Surrogate-model predictions

At the ML-PBE0 level, monoclinic Ba21Sr3Rh8O48 (C2/m, No. 12) shows an electronic permittivity of 5.23.